These calculated values have been blurred a little, so none is exact.

Next is B on Si's site next to interstitial F in zinc-blende SiGe (F-43m, an ordered alloy) (remark: B_Si–F_i(0) can rearrange into a lower defect; B_Si–F_i can rearrange into a lower defect; B_Si(-1) can rearrange into a lower defect; F_i can rearrange into a lower defect), where approximate HSE06 puts the binding energy E$_{b}$ (energy released on pairing) for neutral pair from neutral constituents at 0.95 eV.
The approximate HSE06 result for the binding energy E$_{b}$ (energy released on pairing) for neutral pair from neutral constituents of C$_{O}$–F$_{O}$ in bixbyite In$_{2}$O$_{3}$ is 0.1 eV.
For V$_{O}$–H$_{i}$ in B4 ZnO (remark: the atom fills the vacancy), approximate HSE06 gives the binding energy E$_{b}$ (energy released on pairing) for neutral pair from neutral constituents as 1.0 eV.
Next is In$_{Hf}$–La$_{Hf}$ in monoclinic HfO$_{2}$ (P2$_{1}$/c) (remark: the host may rearrange around In_Hf–La_Hf(0)), where approximate HSE06 puts the binding energy E$_{b}$ (energy released on pairing) for neutral pair from neutral constituents at about 1.3 eV.
Next is Cl$_{Te}$–V$_{Te}$ in cubic ZnTe (remark: Cl_Te–v_Te(0) can rearrange into a lower defect; the host may rearrange around Cl_Te–v_Te(0); v_Te can rearrange into a lower defect), where approximate HSE06 puts the binding energy E$_{b}$ (energy released on pairing) for neutral pair from neutral constituents at about 1.6 eV.
Based on approximate HSE06, the binding energy E$_{b}$ (energy released on pairing) for neutral pair from neutral constituents for O on P's site next to a vacancy of Ga in zinc-blende GaP (F-43m) (remark: v_Ga can rearrange into a lower defect) is estimated at 3.23 eV.
In approximate HSE06, the binding energy E$_{b}$ (energy released on pairing) for neutral pair from neutral constituents associated with N$_{O}$–N$_{O}$ in rock-salt MgO is about 0.29 eV.
If approximate HSE06 is used for Sn on In's site next to a vacancy of In in CuAu-I ordered InGaAs2 (P-4m2, an ordered alloy) (remark: Sn_In–v_In can rearrange into a lower defect; v_In can rearrange into a lower defect), the resulting binding energy E$_{b}$ (energy released on pairing) for neutral pair from neutral constituents is 1.02 eV.
The binding energy E$_{b}$ (energy released on pairing) for neutral pair from neutral constituents obtained with approximate HSE06 for Nb$_{Mo}$–V$_{Mo}$ in molybdenite (MoS$_{2}$) (P6$_{3}$/mmc) is about 0.4 eV.
Modelling Si$_{Hf}$–Si$_{Hf}$ in ferroelectric orthorhombic HfO$_{2}$ with approximate HSE06, one finds that the binding energy E$_{b}$ (energy released on pairing) for neutral pair from neutral constituents is 0.75 eV.
Result for Si on La's site next to interstitial O in hexagonal La2O3 (P-3m1), approximate HSE06 level, binding energy E$_{b}$ (energy released on pairing) for neutral pair from neutral constituents: about 2.26 eV.
The table lists the approximate HSE06 binding energy E$_{b}$ (energy released on pairing) for neutral pair from neutral constituents for C$_{As}$–V$_{Ga}$ in zinc-blende GaAs (F$\bar{4}$3m) (remark: C_As–v_Ga(0) can rearrange into a lower defect; the host may rearrange around C_As–v_Ga(0); C_As–v_Ga can rearrange into a lower defect; v_Ga can rearrange into a lower defect) as -0.18 eV.
The approximate HSE06 prediction for the binding energy E$_{b}$ (energy released on pairing) for neutral pair from neutral constituents of Te on As's site next to a vacancy of Ga in CuAu-I ordered InGaAs2 (P-4m2, an ordered alloy) (remark: v_Ga can rearrange into a lower defect) is 1.24 eV.
With the approximate HSE06 functional, the binding energy E$_{b}$ (energy released on pairing) for neutral pair from neutral constituents for Bi$_{Si}$–O$_{i}$ in diamond cubic Si (Fd$\bar{3}$m) works out to 0.2 eV.
For the binding energy E$_{b}$ (energy released on pairing) for neutral pair from neutral constituents of V$_{Sn}$–V$_{Sn}$ in tetragonal SnO (remark: the host may rearrange around v_Sn–v_Sn(-2)), approximate HSE06 yields 0.1 eV.
Density functional theory with approximate HSE06 puts the binding energy E$_{b}$ (energy released on pairing) for neutral pair from neutral constituents for Ga$_{Al}$–N$_{O}$ in theta-Al$_{2}$O$_{3}$ at 0.4 eV.
